* Cu$_{2}$PdMn$_{3}$ in Pmm2: ML-r2SCAN+rVV10 reflectance at the dip minimum 48 %
* La2Sb2P2Pt3F in I4/mmm: ML-r2SCAN meta-GGA reflectance at the dip minimum 40 %
* Y$_{10}$CoNi$_{3}$Au$_{4}$ in P$\bar{4}$m2: ML-r2SCAN meta-GGA reflectance at the dip minimum 43 %
* Ac$_{4}$Fe$_{4}$NiGe$_{7}$ in Cm: ML-r2SCAN meta-GGA reflectance at the dip minimum 43 %
* Ti$_{7}$VN$_{8}$ in Fm$\bar{3}$m: ML-r2SCAN meta-GGA reflectance at the dip minimum 17 %
* Ba$_{35}$In$_{4}$Ga$_{12}$Ag$_{15}$ in P4/mnc: ML-r2SCAN meta-GGA reflectance at the dip minimum 43 %
* NiPt$_{2}$Al in P6$_{3}$/mmc: ML-r2SCAN meta-GGA reflectance at the dip minimum 55 %
* Mg$_{12}$Sc$_{6}$ZnAg$_{6}$Rh$_{2}$ in P$\bar{3}$m1: ML-r2SCAN meta-GGA reflectance at the dip minimum 50 %
* Hf$_{5}$Zr$_{2}$FeHN$_{7}$ in Pmm2: ML-r2SCAN meta-GGA reflectance at the dip minimum 34 %
* BaZrMn in P4/nmm: ML-r2SCAN meta-GGA reflectance at the dip minimum 43 %
* Pr$_{12}$Mg$_{5}$C$_{15}$ in P$\bar{6}$2m: ML-r2SCAN meta-GGA reflectance at the dip minimum 34 %
* Sc$_{21}$Co$_{3}$Cu$_{28}$Sn$_{16}$Au$_{4}$ in P$\bar{6}$2m: ML-r2SCAN meta-GGA reflectance at the dip minimum 46 %
* LuRhSnGe in Fmm2: ML-r2SCAN meta-GGA reflectance at the dip minimum 47 %
* B2 ScPd: ML-r2SCAN meta-GGA reflectance at the dip minimum 18 %
* AgNi2Zn in I4/mmm: ML-r2SCAN meta-GGA reflectance at the dip minimum 46 %
* LaSrC$_{2}$ in R3m: ML-r2SCAN meta-GGA reflectance at the dip minimum 19 %
* DyCu₂Si₂ in P3̄m1: ML-r2SCAN meta-GGA reflectance at the dip minimum 42 %
* LaNi$_{2}$Ge$_{2}$ in P2$_{1}$/m: ML-r2SCAN meta-GGA reflectance at the dip minimum 36 %
* Nb3CuIn3Ge2 in P-62m: ML-r2SCAN meta-GGA reflectance at the dip minimum 47 %
* Ba2Pd3Ga2 in C2/m: ML-r2SCAN meta-GGA reflectance at the dip minimum 40 %
* Cu2SF in C2/m: ML-r2SCAN meta-GGA reflectance at the dip minimum 11 %
* Ca3ZrTi2Zn3In3 in F-43m: ML-r2SCAN meta-GGA reflectance at the dip minimum 46 %
* Ca$_{2}$Zn$_{3}$Mg in Cm: ML-r2SCAN meta-GGA reflectance at the dip minimum 65 %
* La$_{2}$AgZn$_{4}$Ga$_{3}$ in P$\bar{4}$m2: ML-r2SCAN meta-GGA reflectance at the dip minimum 52 %